compound; theory; remark; result
SrSnO3/YLuO3, strained to GdScO3 (001); an ML model of a dielectric-dependent hybrid + SOC; this method failed a lab check; barrier height for holes going from the first layer to the second layer -1.3 eV
F-43m InP(110) on P-43m Cu3VSe4(110), fit 2; ML-r2SCAN+rVV10; this method failed a lab check; separation work 0.9 J m-2